Machine-learning estimates for known or invented materials (not simulated directly)

We ran ML-r2SCAN on the (1 1 0) face of HgSe$_5$Sr$_2$Zr (Ibam) (from the bulk band edges) and found that its ionization potential is 5.48 eV.

We ran ML-r2SCAN+rVV10 with HSE06 band edges on tetragonal Nb$_3$Si (110) on a rhombohedral SbI$_3$ (0001) substrate (remark: this method failed a lab check) and found that its electron barrier is 0.66 eV.

We ran ML-r2SCAN on a-Al$_{18.6}$Mg$_{17.8}$Ti$_{3.8}$Si$_{2.1}$O$_{57.6}$ (remark: a learned potential made the glass) and found that its formation energy is -3.03 eV/atom.

We ran ML-r2SCAN on Ir$_2$La$_6$Ru (C2/c) and found that its bulk modulus is 39.2 GPa.

We ran ML-r2SCAN on RbMg3S4 (P63/mmc) and found that its formation energy is -1.45 eV/atom.

We ran ML-r2SCAN on H$_5$KN$_2$ (Pnma) and found that its electronic permittivity is 2.46.

When B$_6$ClF$_2$Mn$_2$O$_{12}$P (R$\bar{3}$) is calculated with ML-r2SCAN+U+rVV10, the estimated band gap is 5.20 eV.

When Ca$_6$Cu$_4$MoSn$_6$V$_2$ (Pm) is calculated with ML-r2SCAN, the shear modulus is 35.1 GPa.

When FeGaO$_6$S (P4$_2$nm) is calculated with ML-r2SCAN+U (remark: without LO-TO splitting), the highest zone-center phonon is 945 cm-1.

We ran ML-r2SCAN on Cu and Co on each other's sites in Sm3CoCu2SiP3S7 (P-1) (charge: 0) and found that its energy to exchange two nearby atoms is 0.45 eV.

We ran ML-r2SCAN+rVV10 on amorphous Sn39Si34Sb27 oxide (remark: a learned potential made the glass) and found that its Young's modulus is 80 GPa.

We ran ML-r2SCAN on Sr4Sn3O10 (I4/mmm) and found that its hole mass is 2.65 m_e.

We ran ML-r2SCAN+rVV10 on Mo14H34F4O4 (P-1) and found that its hole mass is 11.9 m_e.

We ran ML-r2SCAN on Dy$_8$GePdRh$_7$Si$_7$ (I$\bar{4}$) and found that its plasma energy in r2SCAN is 2.19 eV.

We ran ML-r2SCAN+U on Ir$_2$MnO$_4$ (Fd$\bar{3}$m) and found that its formation energy is -1.08 eV/atom.

We ran ML-r2SCAN+rVV10 with HSE06 band edges on orthorhombic Cu$_2$SnTe$_3$ (010) on a cubic Cu$_3$TaSe$_4$ (100) substrate (remark: this method failed a lab check) and found that its electron barrier is 1.40 eV.

We ran ML-r2SCAN on Mg$_2$PtSrZn (I$\bar{4}$m2) and found that its plasma frequency is 5.39 eV.

When amorphous Al37Ga32P31 oxide is calculated with ML-r2SCAN+rVV10 (remark: a learned potential made the glass), the Young's modulus is 84 GPa.

When Rb$_2$Se$_3$Si (C2/m) is calculated with ML-r2SCAN+rVV10, the hole mass is 2.33 m_e.

We ran ML-r2SCAN on the (1 1 0) face of Fe$_3$Hf$_7$Mn$_4$Nb$_3$Ti$_3$ (Fm$\bar{3}$m) and found that its work function is 3.93 eV.

When a Ti dopant on an Al site (Ti$_{\mathrm{Al}}$) in aluminium nitride (P6$_3$mc) is calculated with ML-r2SCAN (remark: further charges may be stable), the transition level above valence band (+1/0) is 3.75 eV.

We ran ML-r2SCAN+rVV10 on a-Hf$_{19.5}$In$_{9.4}$Al$_{7.2}$O$_{63.9}$ (remark: a learned potential made the glass) and found that its density is 7.80 g/cm³.

When Cs2BeAgSn2F9 (P4/nmm) is calculated with ML-r2SCAN, the formation energy is -2.69 eV/atom.

When amorphous Sb19Te72Se9 is calculated with ML-r2SCAN+rVV10 (remark: a learned potential made the glass), the Young's modulus is 20.2 GPa.